These calculated values have been blurred a little, so none is exact

approximate HSE06 gives Zn on Si's site next to interstitial C in diamond cubic Si in Fd-3m (remark: Zn_Si–C_i(+1) can rearrange into a lower defect; Zn_Si–C_i(+1) has rearranged away from the named sites; the host may rearrange around Zn_Si–C_i(+1); Zn_Si–C_i can rearrange into a lower defect) a binding energy (positive if they attract) (Zn_Si(0) + C_i(+1) → Zn_Si–C_i(+1)) of 1.43 eV.
approximate HSE06 predicts that P on Si's site next to a vacancy of Ge in zinc-blende SiGe in F-43m (an ordered alloy) (remark: P_Si–v_Ge(-1) can rearrange into a lower defect; P_Si(+1) can rearrange into a lower defect; v_Ge(-2) can rearrange into a lower defect) has a binding energy (positive if they attract) (P_Si(+1) + v_Ge(-2) → P_Si–v_Ge(-1)) of 1.72 eV.
approximate HSE06 predicts that a complex of F on the O site and a Hf vacancy defect in ordered Hf0.5Zr0.5O2 in #7 (alloy in an ordered configuration) (remark: F_O–v_Hf(+1) can rearrange into a lower defect; the host may rearrange around F_O–v_Hf(+1); F_O–v_Hf can rearrange into a lower defect; v_Hf(0) can rearrange into a lower defect; the host may rearrange around v_Hf(0); v_Hf can rearrange into a lower defect) has a binding energy (positive if they attract) (F_O(+1) + v_Hf(0) → F_O–v_Hf(+1)) of 0.29 eV.
approximate HSE06 gives a complex of F on the O site and antisite N on the O sublattice in sinoite (disilicon dinitride oxide) a binding energy (positive if they attract) (F_O(+1) + N_O(-1) → F_O–N_O(0)) of 0.13 eV.